ML estimates for real and hypothetical materials:

Within ML-r2SCAN, Pb4LaSb3O13 (R3m) is found to have a compression modulus of 130 GPa.

Bi<sub>6</sub>CrO<sub>12</sub> (#2) was studied in ML-r2SCAN+U, where its compression modulus equals 48 GPa.

Within ML-r2SCAN+U, Ni<sub>3</sub>SiO<sub>5</sub> (#11) is found to have a compression modulus of 170 GPa.

Within ML-r2SCAN+U, Ba2V2Co4O11 (R3m) is found to have a compression modulus of 104 GPa.

Within ML-PBEsol, HfTi<sub>4</sub>Ta<sub>3</sub>N<sub>8</sub> (#166) is found to have a compression modulus of 319 GPa.

Within ML-r2SCAN+rVV10, Zn<sub>9</sub>Cu<sub>3</sub>Te<sub>4</sub>S<sub>8</sub> (#36) is found to have a compression modulus of 68 GPa.

Sr<sub>6</sub>Ca<sub>3</sub>Sc<sub>3</sub>U<sub>3</sub>WN<sub>17</sub> (#2) was studied in ML-r2SCAN, where its compression modulus equals 124 GPa.

NiPtCu<sub>2</sub> (#12) was studied in ML-r2SCAN, where its compression modulus equals 200 GPa.